Machine-learning estimates for materials that may not exist (not calculations)

ML-r2SCAN run on largely disordered PtY deposited on Al2O3, with 7 interfacial O atoms per nm² (remark: a learned potential made the glass) finished: unrelaxed work of adhesion = 3.19 J m⁻²
ML-r²SCAN+rVV10 run on amorphous Si0.64Al0.26B0.1O0.728N0.728 (remark: a learned potential made the glass) finished: density (d) = 2.78 g cm⁻³
an ML model of a dielectric-dependent hybrid + spin-orbit coupling run on BiGaO3/LaGaO3 grown on KNbO3(001) (remark: this method failed a lab check) finished: barrier height for electrons going from BiGaO3 to LaGaO3 = 1.52 eV
ML-r²SCAN+rVV10 with HSE06 band edges run on BeO(10−10) (wurtzite structure)–Pt(111) interface finished: n-type barrier height = 6.16 eV